{"compound": "C15 MgCu2 (111)/cubic CdF2 (111) contact", "method": "ML-r²SCAN+rVV10 with HSE06 band edges", "remark": "this method failed a lab check", "electron barrier [eV]": 0.15}